Estimates from a network trained on simulations for materials that may not exist

[ML-HSE06] LiVF6 [#132], (102) surface plane, from the bulk band edges: E_vac − E_VBM = 11.60 eV
[ML-r2SCAN] WTc2O8 [P-3m1]: E_f = -1.64 eV/atom
[ML-r2SCAN+rVV10] SiAlZrOxNy glass (Si:Al:Zr = 67:21:12, O:N = 50:50) (remark: a learned potential made the glass): tensile modulus = 163 GPa
[ML-r2SCAN] Ca9Co4Ni8B12 [#115]: shear modulus G = 53 GPa
[ML-RPBE] Mn2Si3Ag4Ge3Te12 [#38], (001) surface plane: Cl adsorption energy (RPBE) = -0.12 eV
[ML-r2SCAN+rVV10] La2LuIn3Te6 [#81]: CBM effective mass = 0.69 mₑ
[ML-r2SCAN+rVV10 with HSE06 band edges] Pt3Sn(111) on top of Hf-terminated orthorhombic perovskite-structured strontium hafnate (101): electron Schottky barrier = 3.24 eV
[ML-r2SCAN+rVV10] rhombohedral molybdenum disulfide (0001)/monoclinic lanthanum vanadate (010) junction (remark: this method failed a lab check): work of separation (WoS) = 0.32 J/m2